Machine-learning estimates for materials that may not exist (not calculations).

Pd2Au6Al (space group C2/m) by ML-r2SCAN meta-GGA → plasma frequency 6.31 eV
InAs/In0.4375Al0.0625Ga0.5As0.875Sb0.125 interface, strained to InP (001) by ML-HSE06 + SOC (remark: this method failed a lab check) → electron barrier from the first layer into the second 0.28 eV
Ba9CaHf8Cu3O29 (space group Cmmm) by ML-r²SCAN0 → static dielectric constant 30.9
P3121 Te(10-10) on Fm-3m GeTe(111) by ML-r²SCAN+rVV10 with HSE06 band edges → valence offset (film less substrate) -0.41 eV
CeCd(AsO4)2 (space group I-4m2), interstitial cerium (Ce_i) diffusion, ion charge: 2, path: the easiest by ML-HSE06 on a learned potential's paths → migration barrier 1.17 eV
Na-doped Ti at 700 K by ML-r2SCAN meta-GGA → free energy of segregation to grain boundaries -0.26 eV
ScRh2P2 (space group I4/mmm), (105) slab by ML-r2SCAN meta-GGA → work function 4.05 eV
Sr3ScAl2O8 (space group C2/c) by ML-r2SCAN meta-GGA → bulk modulus 108 GPa